These calculated values have been blurred a little, so none is exact

| Formula | Symmetry | System | Method | Remark | Result |
|---|---|---|---|---|---|
| HfZrO4 | Pc | Ga on Hf's site next to Si on Hf's site, an ordered alloy | approximate hybrid DFT (HSE06) | the host may rearrange around Ga_Hf–Si_Hf(+1); the host may rearrange around Ga_Hf–Si_Hf(+2) | (+1/+2) defect level below the bottom of the conduction band 5.21 eV |
| aluminum nitride (AlN) | - | pair made of an O atom occupying a N lattice site and a Ge atom occupying an Al lattice site | approximate hybrid DFT (HSE06) | - | (−2/0) defect level above the top of the valence band 5.17 eV |
| monoclinic HfO2 | P21/c | La on Hf's site next to Sn on Hf's site | approximate hybrid DFT (HSE06) | - | pair binding energy for (La_Hf–Sn_Hf)′ from La_Hf′ + Sn_Hf× (energy released on pairing) 0.17 eV |
| theta-aluminum oxide | No. 12 | pair made of a missing O atom and a missing O atom | approximate hybrid DFT (HSE06) | - | pair binding energy for (V_O–V_O)′ from V_O′ + V_O× (energy released on pairing) 0.51 eV |
| m-zirconium dioxide | - | pair made of a Ta atom occupying a Zr lattice site and a Si atom occupying a Zr lattice site | approximate hybrid DFT (HSE06) | - | pair binding energy for (Si_Zr–Ta_Zr)• from Si_Zr× + Ta_Zr• (energy released on pairing) 0.05 eV |
| alpha-quartz silica | - | pair made of K in an interstitial position and a C atom occupying an O lattice site | approximate hybrid DFT (HSE06) | C_O–K_i(+3) may not be converged; the host may rearrange around C_O–K_i(+3) | pair binding energy for (C_O–Kᵢ)••• from C_O•• + Kᵢ• (energy released on pairing) -1.22 eV |
| silicon carbide (SiC) | No. 216 | interstitial Zr diffusion, 3C, q=+2 | approximate hybrid DFT (HSE06) | If the spin changes on the way, to 2 unpaired electrons, the barrier in r2SCAN could be as low as 1.84 eV | migration barrier in all three dimensions 2.11 eV |